Estimates for ideal, clean interfaces

[ML-predicted r2SCAN+rVV10] hexagonal Nb3Te4(10-10) deposited on cubic LaCd(100): work of interfacial separation = 1.63 J m⁻²